Approximate values: calculated results with some random noise added.

Note that the approximate PBE0 E(−3/−4) - E_VBM for carbon replacing silicon paired with hafnium replacing silicon (CSi–HfSi) in beta-silicon nitride (remark: some electrons of C_Si–Hf_Si(-4) may be the host's own; C_Si–Hf_Si(-4) may not be converged) is about 5.92 eV.
For the E(0/−1) - E_VBM of fluorine replacing oxygen paired with silicon replacing yttrium (FO–SiY) in cubic yttrium oxide, approximate HSE06 hybrid DFT yields about 5.2 eV.
Going by approximate PBE0, the E(0/−2) - E_VBM for Y on Al's site next to interstitial O in alpha-Al2O3 (R-3c) (remark: Y_Al–O_i(-2) is lower with its parts further apart) should be about 4.18 eV.
Approximate r2SCAN meta-GGA puts the E(+2/+1) - E_VBM for fluorine replacing oxygen paired with the zirconium vacancy (FO–VZr) in zirconium silicate (I4_1/amd, No. 141) (remark: the host may rearrange around F_O–v_Zr(+2); a lower state of F_O–v_Zr(+2) may be missing; the host may rearrange around F_O–v_Zr(+1)) at 0.33 eV.
Q: What is the approximate HSE06 hybrid DFT E(+1/−1) - E_VBM for arsenic replacing tellurium paired with the tellurium vacancy (AsTe–VTe) in cubic cadmium telluride (remark: the host may rearrange around As_Te–v_Te(-1))? A: about 0.8 eV.
The approximate HSE06 hybrid DFT E(0/−1) - E_VBM for boron replacing silicon paired with magnesium replacing silicon (BSi–MgSi) in α-quartz silica (P3_221, No. 154) is about 3.67 eV.
[approximate HSE06 hybrid DFT] The E(0/−2) - E_VBM for N on O's site next to interstitial H in hexagonal La2O3 (P-3m1) is about 4.24 eV.
